Estimates, from a fitted model

For each compound: ML-estimated average volume per atom [Å³]; ML-estimated formation enthalpy [eV/atom]
InFeF$_{5}$·2H$_{2}$O = 10.77 -1.88
EuTm2 = 38.1 -0.06
TlAgZrSe$_{3}$ = 25.0 -0.90
Sr$_{5}$Er$_{8}$Zn$_{4}$S$_{21}$ = 22.2 -2.10
LaAs2I2 = 32.7 -1.12
Na$_{2}$ZrGe$_{4}$H$_{4}$O$_{13}$ = 12.30 -1.99
NbAgS2 = 18.29 -0.90
In$_{4}$GaBiS$_{9}$ = 23.1 -0.67
CaSbBi$_{8}$Br$_{9}$ = 34.7 -0.70
LiNiSn2 = 17.54 -0.38
Co2Sn9Pt = 21.4 -0.20
Mn6H3BrN2O4 = 12.35 -1.27
CsK$_{2}$Al$_{5}$F$_{18}$ = 13.09 -3.76
CeGa$_{4}$Fe = 17.87 -0.46
Cu2AsCl2 = 20.4 -0.55
Pr4SmFe3O12 = 12.67 -3.03
K(AgS)$_{2}$ = 22.6 -0.57
TbSiIr$_{2}$ (P6$_{3}$/mmc, No. 194) = 16.97 -0.98
Ag$_{2}$Ca$_{3}$Te$_{4}$O$_{12}$ = 16.14 -1.72
Mn$_{1.071}$Ag$_{0.02}$Zn$_{0.009}$Te$_{0.8}$S$_{0.2}$ = 25.5 -0.59
NaScBP2O11 = 13.55 -2.46
Cs2FeAgAuBr9 = 32.8 -0.99
EuNa$_{1.7}$Ba$_{0.3}$ = 43.7 -0.05
Cs$_{2}$ZnFe(BaN)$_{6}$ = 26.0 -0.61